Estimates from a network trained on simulations (not first-principles results)

When NiV(PO4)2 [P2_1/m, #11] (absolute temperature 300 K) is calculated with ML-r²SCAN+U, the kL (no isotope scattering) is 9.9 W/m·K.

We ran ML-r²SCAN+rVV10 on the rubidium thallium bismuth sulfide RbTl2Bi3S6 [P2_1/c, #14] (absolute temperature 300 K) and found that its kL (no isotope scattering) is 0.61 W/m·K.

When the zinc nickel oxide ZnNiO2 [P6_3mc, #186] (absolute temperature 300 K) is calculated with ML-r²SCAN+U, the kL (no isotope scattering) is 39 W/m·K.

When the strontium titanium oxide SrTi2O5 [Pmmn, #59] (temperature: 300) is calculated with ML-DFT (r2SCAN), the direction-averaged phonon thermal conductivity of the isotopically pure crystal at room temperature from the Boltzmann transport equation with r2SCAN is 5.3 W/m·K.

When NdO2 [P-1] (at 300 K) is calculated with ML-DFT (r2SCAN), the kL (no isotope scattering) is 5.4 W/m·K.

We ran ML-r²SCAN+rVV10 on CsGd3CuPt3Cl5 [P1, #1] (temperature: 300) and found that its direction-averaged phonon thermal conductivity of the isotopically pure crystal at room temperature from the Boltzmann transport equation with r2SCAN is 0.80 W/m·K.

We ran ML-r²SCAN+rVV10 on the potassium magnesium telluride K2MgTe2 [Ibam, #72] (absolute temperature 300 K) and found that its kL (no isotope scattering) is 1.05 W/m·K.

We ran ML-DFT (r2SCAN) on SnMg(SeO3)2 [P2_1/c, #14] (absolute temperature 300 K) and found that its kL (no isotope scattering) is 2.04 W/m·K.

We ran ML-DFT (r2SCAN) on Au2MgSiSeS3 [I222] (at 300 K) and found that its kL (no isotope scattering) is 2.32 W/m·K.

When Zn2GeTe4 [I-4, #82] (temperature: 300) is calculated with ML-DFT (r2SCAN), the direction-averaged phonon thermal conductivity of the isotopically pure crystal at room temperature from the Boltzmann transport equation with r2SCAN is 5.0 W/m·K.

When the potassium zinc zirconium sulfide K2Zn2ZrS5 [P-1, #2] (absolute temperature 300 K) is calculated with ML-DFT (r2SCAN), the kL (no isotope scattering) is 1.31 W/m·K.

When W3B2S9 [P-62m, #189] (temperature: 300) is calculated with ML-r²SCAN+rVV10, the direction-averaged phonon thermal conductivity of the isotopically pure crystal at room temperature from the Boltzmann transport equation with r2SCAN is 57 W/m·K.

When the strontium copper arsenide SrCuAs [P6_3/mmc, #194] is calculated with ML-DFT (r2SCAN), the direction-averaged phonon thermal conductivity of the isotopically pure crystal at room temperature from the Boltzmann transport equation with r2SCAN is 5.4 W/m·K.

We ran ML-r²SCAN+rVV10 on Sr(N3)F [P2_12_12, #18] (absolute temperature 300 K) and found that its kL (no isotope scattering) is 1.75 W/m·K.

When the sodium cadmium nickel oxide Na2Cd3Ni3O10 [Pbcn, #60] (absolute temperature 300 K) is calculated with ML-DFT (r2SCAN), the kL (no isotope scattering) is 3.9 W/m·K.

When Na3SiB3O8 [P-4, #81] is calculated with ML-DFT (r2SCAN), the direction-averaged phonon thermal conductivity of the isotopically pure crystal at room temperature from the Boltzmann transport equation with r2SCAN is 5.3 W/m·K.

When the praseodymium rhodium sulfide PrRhS3 [Cmcm, #63] (absolute temperature 300 K) is calculated with ML-DFT (r2SCAN), the kL (no isotope scattering) is 7.8 W/m·K.

When RbMg4P3 [R-3m] is calculated with ML-r²SCAN+rVV10, the direction-averaged phonon thermal conductivity of the isotopically pure crystal at room temperature from the Boltzmann transport equation with r2SCAN is 3.7 W/m·K.

We ran ML-DFT (r2SCAN) on MgAs2O4 [P4_2/mbc, #135] (absolute temperature 300 K) and found that its kL (no isotope scattering) is 7.3 W/m·K.

We ran ML-DFT (r2SCAN) on La3FeGaS7 [R-3m] (at 300 K) and found that its kL (no isotope scattering) is 0.80 W/m·K.

When the barium ruthenium tungsten oxide Ba4Ru2WO12 [R3m, #160] (absolute temperature 300 K) is calculated with ML-DFT (r2SCAN), the kL (no isotope scattering) is 2.34 W/m·K.

We ran ML-r²SCAN+rVV10 on the rubidium silver niobium sulfide Rb2AgNbS4 [Fddd, #70] and found that its direction-averaged phonon thermal conductivity of the isotopically pure crystal at room temperature from the Boltzmann transport equation with r2SCAN is 0.50 W/m·K.

We ran ML-DFT (r2SCAN) on InSi3N5 [P2_1, #4] and found that its direction-averaged phonon thermal conductivity of the isotopically pure crystal at room temperature from the Boltzmann transport equation with r2SCAN is 16.0 W/m·K.

We ran ML-DFT (r2SCAN) on CdSnGeO5 [P-1, #2] (temperature: 300) and found that its direction-averaged phonon thermal conductivity of the isotopically pure crystal at room temperature from the Boltzmann transport equation with r2SCAN is 2.53 W/m·K.

When the lithium vanadium fluoride Li2VF4 [I4/mmm, #139] (absolute temperature 300 K) is calculated with ML-r²SCAN+U, the kL (no isotope scattering) is 5.5 W/m·K.

We ran ML-r²SCAN+rVV10 on ordered Cs2CaCdSn0.5Ge1.5Te6 [P-1, #2] (temperature: 300) and found that its direction-averaged phonon thermal conductivity of the isotopically pure crystal at room temperature from the Boltzmann transport equation with r2SCAN is 0.295 W/m·K.

We ran ML-r²SCAN+rVV10 on the cesium potassium silver phosphide Cs2KAg3P2 [R-3m, #166] and found that its direction-averaged phonon thermal conductivity of the isotopically pure crystal at room temperature from the Boltzmann transport equation with r2SCAN is 0.89 W/m·K.

We ran ML-DFT (r2SCAN) on the erbium mercury sulfide Er2HgS4 [Fd-3m, #227] (absolute temperature 300 K) and found that its kL (no isotope scattering) is 2.08 W/m·K.

When ordered Ga0.25Al0.75P [P-43m, #215] (absolute temperature 300 K) is calculated with ML-DFT (r2SCAN), the kL (no isotope scattering) is 52 W/m·K.

When Ag2CdGeTe4 [Pc] (temperature: 300) is calculated with ML-DFT (r2SCAN), the direction-averaged phonon thermal conductivity of the isotopically pure crystal at room temperature from the Boltzmann transport equation with r2SCAN is 0.71 W/m·K.

When K5Al(PO4)2F2 [P1, #1] (absolute temperature 300 K) is calculated with ML-DFT (r2SCAN), the kL (no isotope scattering) is 0.71 W/m·K.

When LuGa3(BO3)4 [R32, #155] (absolute temperature 300 K) is calculated with ML-DFT (r2SCAN), the kL (no isotope scattering) is 5.4 W/m·K.